Estimated by a model fitted to DFT

With ML-HSE06, we obtain for In(i), q = +1 in wurtzite ZnO a diffusion barrier of 0.76 eV.
With estimated HSE06, we obtain for an extra, interstitial Co atom beside a Sc atom occupying a Mg site in MgO (space group Fm-3m) an equilibrium binding energy at the valence band's top of -1.51 eV.
With surrogate HSE06, we obtain for Pd occupying one Si site with Ge substituting for Si as its nearest neighbour in silicon (remark: shallow levels aren't counted) a thermodynamic charge transition level (+2/+1) from the valence band of 0.02 eV.
With surrogate HSE06, we obtain for the first-neighbour pair formed by a single Na interstitial and a single Ru atom replacing C in 4H-SiC (remark: shallow levels aren't counted) a transition level above valence band (+3/+2) of 1.14 eV.
With surrogate HSE06, we obtain for a complex of boron substituting for gallium and substitutional tin on the gallium sublattice in beta-Ga2O3 (remark: shallow levels aren't counted) a thermodynamic +2/+1 level above the valence band of 0.24 eV.
Calculations on a complex of barium substituting for hafnium and tellurium on the oxygen site in monoclinic HfO2 with estimated HSE06 (remark: shallow levels aren't counted) yield a +2/0 level relative to the VBM of 2.19 eV.
Calculations on the 1NN complex of substitutional Cl on the As site with a single B interstitial in zinc-blende BAs with ML-estimated HSE06 yield a E_B (neutral) of 2.39 eV.
Calculations on S on the O site next to Ti at an In site in bixbyite In2O3 with surrogate HSE06 (remark: shallow levels aren't counted) yield a CBM-referenced depth of ε(+3/+1) of 1.25 eV.
With ML-predicted HSE06, we obtain for the first-neighbour pair formed by the Al vacancy and the Cl-on-As substitution in zinc-blende AlAs (space group F-43m) (remark: shallow levels aren't counted) a 0/-1 charge-state transition energy above the VBM of 0.85 eV.
With ML-HSE06, we obtain for a Si_Ge substitution paired with a vacant germanium site in zinc-blende SiGe (an ordered alloy) a stabilization energy of the pair in Si_Ge(0) + v_Ge(0) → Si_Ge–v_Ge(0) of 0.38 eV.
With ML-HSE06, we obtain for the Li interstitial as a nearest neighbour of the Mg_Al substitutional defect in theta-Al2O3 (space group C2/m) (remark: shallow levels aren't counted) a transition level above valence band (+1/0) of 0.12 eV.
Calculations on Li on Ga's site next to Zn on Ga's site in In0.5Ga0.5As, with In and Ga in alternate (001) planes (the real alloy is mostly random) with ML-predicted HSE06 (remark: shallow levels aren't counted) yield a ε(-2/-3) above the valence band maximum of 0.61 eV.
Calculations on a P atom occupying an Al site next to a vacancy on the Al site in wurtzite AlN (space group P63mc) with surrogate HSE06 yield an energy lowering upon pairing, P_Al(+2) + v_Al(-1) → P_Al–v_Al(+1) of 2.01 eV.
With ML-r2SCAN, we obtain for mobile interstitial Ga in charge state +3 in GeO2 (space group P42/mnm) (rutile) a long-range migration barrier of 0.3 eV.
With estimated HSE06, we obtain for the Ga_Mo-O_S complex in bulk 2H-MoS2 (remark: shallow levels aren't counted) a transition level for 0/-1 relative to the VBM of 0.18 eV.
With ML-r2SCAN, we obtain for Mo_int(0) in InP (zinc-blende) a kinetic barrier to long-range diffusion of 1.05 eV.
Calculations on a complex of substitutional B on the Si sublattice and Ba in place of one Si atom in α-quartz SiO2 (space group P3221) with ML-predicted HSE06 (remark: shallow levels aren't counted) yield a E_C − ε(+2/+1) of 7.61 eV.
Calculations on the N-on-F substitution and the Cu-on-Ca substitution side by side in fluorite CaF2 with estimated HSE06 (remark: shallow levels aren't counted) yield an energy of the 0/-1 transition above the valence band top of 3.87 eV.
Calculations on a C atom occupying a Ge site next to an extra, interstitial Co atom in diamond-cubic Ge (space group Fd-3m) with ML-estimated HSE06 yield a binding energy associated with C_Ge(0) + Co_i(+1) → C_Ge–Co_i(+1) of -0.01 eV.
With ML-estimated HSE06, we obtain for Zn occupying one W site paired with substitutional Se on the S site at nearest-neighbour distance in 2H-WS2 a binding energy (positive if they attract) (Fermi level at the conduction band's bottom) of -0.01 eV.
Calculations on the 1NN complex of the F interstitial with a single Si atom replacing W in 2H-WSe2 with ML-HSE06 yield a complex binding energy for total charge -3 of -0.64 eV.
With estimated HSE06, we obtain for the Ge_Zn-Si_O complex in crystalline InGaZnO4, with Ga and Zn ordered in rows an energy gain upon Ge_Zn(+2) + Si_O(0) → Ge_Zn–Si_O(+2) of 0.65 eV.
With surrogate HSE06, we obtain for the 1NN complex of the Sn-on-Ga substitution with a single In atom replacing Ga in zinc-blende GaAs an energy released by the reaction In_Ga(0) + Sn_Ga(+1) → In_Ga–Sn_Ga(+1) of -0.02 eV.
With ML-r2SCAN, we obtain for Sb_i in the -1 charge state in C (diamond-cubic) a migration enthalpy of 6.14 eV.